Zr5ZnSn3 (P63/mcm) by ML-r2SCAN, quasi-harmonic to first order -> mean linear thermal expansion at 300 K by r2SCAN 9.0 10⁻⁶/K
MnGeO4 (Cmmm) by ML-r2SCAN, quasi-harmonic to first order -> mean linear thermal expansion at 300 K by r2SCAN 5.1 10⁻⁶/K
Ca9Al4Rh2 (R3) by ML-r2SCAN -> mean linear thermal expansion at 300 K 15.1 ppm/K
CaZnTeS (R3m) by ML-r2SCAN+rVV10, quasi-harmonic to first order -> mean linear thermal expansion at 300 K by r2SCAN 7.2 10⁻⁶/K
MgAg6Al2 (P4_2/mnm) by ML-r2SCAN, quasi-harmonic to first order -> mean linear thermal expansion at 300 K by r2SCAN 19.6 10⁻⁶/K
RaEu2O4 (Fd-3m) by ML-r2SCAN, quasi-harmonic to first order -> mean linear thermal expansion at 300 K by r2SCAN 7.1 10⁻⁶/K
Sr4ZrGe3O12 (Im-3m) by ML-r2SCAN, quasi-harmonic to first order -> mean linear thermal expansion at 300 K by r2SCAN 9.2 10⁻⁶/K
Lu2ZrO5 (Cmcm) by ML-r2SCAN, quasi-harmonic to first order -> mean linear thermal expansion at 300 K by r2SCAN 3.8 10⁻⁶/K
barium chloride (Fm-3m) by ML-r2SCAN -> mean linear thermal expansion at 300 K 21.0 ppm/K
Y4Ga20NiPt (C2/c) by ML-r2SCAN+rVV10, quasi-harmonic to first order -> mean linear thermal expansion at 300 K by r2SCAN 14.7 10⁻⁶/K
Y2RuIr3P4 (P-4m2) by ML-r2SCAN, quasi-harmonic to first order -> mean linear thermal expansion at 300 K by r2SCAN 8.3 10⁻⁶/K
Nb2Cd4Ge (P6/mmm) by ML-r2SCAN, quasi-harmonic to first order -> mean linear thermal expansion at 300 K by r2SCAN 14.2 10⁻⁶/K